Approximate values from a learned model for known or invented materials.

amorphous As74S17Te9 by ML-r²SCAN+D3 (remark: a learned potential made the glass) → estimated Eg excluding tail states 1.32 eV
tetragonal CuO₃ (No. 140) by ML-r²SCAN+U → incompressibility 70 GPa
triclinic YZr₄Nb₂BiO₁₆ (No. 2), at 300 K by ML-DFT-r2SCAN → isotopically pure κph 1.99 W m-1 K-1
triclinic InH₄(C₂HO₄)(C₂H₂O₄)·2H₂O (No. 2) by ML-r²SCAN+rVV10 → me* 7.4 mₑ
tetragonal Mg₂Zn₃SeS₄ (No. 119), lithium incorporated on the magnesium sublattice by ML-DFT-HSE06 (remark: further charges may be stable) → E(0/−1) - E_VBM 0.56 eV
tetragonal silver zinc tin sulfide (No. 82), zinc antisite on the silver site, in the growth that favours it most by ML-r²SCAN with HSE06 band edges (remark: further charges may be stable) → E_form (EF at midgap) 0.28 eV
BaSnO₃(100) [Pm-3m] on top of CuInTe₂(001) [I-42d] by ML-r²SCAN+rVV10 (remark: this method failed a lab check) → W_sep 0.75 J/m2
monoclinic KSb (No. 14), tellurium incorporated on the antimony sublattice by ML-r²SCAN+rVV10 with HSE06 band edges (remark: further charges may be stable) → E(+1/0) - E_VBM 0.61 eV
crystalline Pt₃Nb in contact with amorphous HfO₂, with 4.5 interfacial O atoms per nm² by ML-DFT-r2SCAN (remark: a learned potential made the glass; this method failed a lab check) → gate electrode EWF 5.22 eV
monoclinic GaSn₃As (No. 9) by ML-DFT-HSE06 → estimated E_gap 0.27 eV
amorphous Ga26In34Se40 by ML-r²SCAN with HSE06's shift (remark: a learned potential made the glass; this method failed a lab check) → estimated Tauc bandgap Eg 0.66 eV
amorphous Si0.6Nd0.4O1.6 on 4H-SiC by ML-r²SCAN with hybrid band edges (remark: a learned potential made the glass; this method failed a lab check; 4f levels left out) → conduction-band edge of Si₀.₆Nd₀.₄O₁.₆ above that of 4H-SiC 1.85 eV
hexagonal Sm₂NiAs₂ (No. 194), As_Ni + Ni_As antisite pair, charge: 0 by ML-r²SCAN+rVV10 → formation energy of a close antisite pair 3.23 eV
tetragonal In₂Al (No. 140) by ML-DFT-r2SCAN → plasma frequency 8.92 eV
YPt₃(111) [Pm-3m] on top of Ca₂Al₂O₅(010) [Ima2] by ML-r²SCAN+rVV10 (remark: this method failed a lab check) → W_sep 1.77 J/m2
Ba2CaSi4La2O14 (I-42m) by ML-DFT-HSE06 → high-frequency dielectric constant 3.02
hexagonal ZnBi₄PbO₈ (No. 191) by ML-r²SCAN+rVV10 → me* 0.51 mₑ
Pd(110)/1L WSSe (Se side down) by ML-r²SCAN+rVV10 → unrelaxed work of separation W_sep 1.34 J/m2
Ge(111) covered by ErPt₂ by ML-DFT-r2SCAN → interfacial energy γ 0.29 J/m2
CdTe/InPSb (37.5% Sb) grown on MgSe₀.₂₅Te₀.₇₅(110) by ML-HSE06 + SOC (remark: this method failed a lab check) → conduction-band edge of InP₀.₆₂₅Sb₀.₃₇₅ above that of CdTe -0.92 eV
cubic Sc₃Al₂ (No. 213), V_Sc migration, path: the easiest by ML-r²SCAN on a learned potential's paths → migration barrier Em 0.67 eV
hexagonal Y₈C₃OCr₃ (No. 191) by ML-DFT-r2SCAN → shear modulus G 49.0 GPa
Ru(0001) in contact with TiSi-terminated Mn5Si3-type Ti₅Si₃(0001) by ML-r²SCAN+rVV10 (remark: this method failed a lab check) → W_sep 4.69 J/m2
monoclinic LaBiZnInO₆ (No. 7) by ML-r²SCAN+U → shear modulus G 46.2 GPa
Hf₃La in contact with amorphous ZrO₂ by ML-DFT-r2SCAN (remark: a learned potential made the glass; this method failed a lab check) → gate electrode EWF 3.60 eV
amorphous Mg₀.₄₁Al₀.₃₉Ta₀.₁₃Si₀.₀₇O₁.₄₆ by ML-DFT-r2SCAN (remark: a learned potential made the glass) → form. energy -3.00 eV atom⁻¹
triclinic MoSe₄ (No. 1), at 300 K by ML-DFT-r2SCAN → isotopically pure κph 3.5 W m-1 K-1
tetragonal AlSnSbO₆ (No. 102), temperature: 300 by ML-DFT-r2SCAN → κL (avg., isotopically pure, 300 K, r2SCAN-BTE) 27.8 W m-1 K-1
BaTe₂(112) [I4/mcm] on top of CdP₂(100) [Pna2₁] by ML-r²SCAN+rVV10 (remark: this method failed a lab check) → W_sep 0.65 J/m2
orthorhombic KNa₄FeO₄ (No. 61) by ML-r²SCAN+U → incompressibility 55 GPa
monoclinic SrAgScSe₃ (No. 12) by ML-DFT-r2SCAN → shear modulus G 26.7 GPa
SrCaMnBaO5 (C2) by ML-DFT-HSE06 → high-frequency dielectric constant 4.23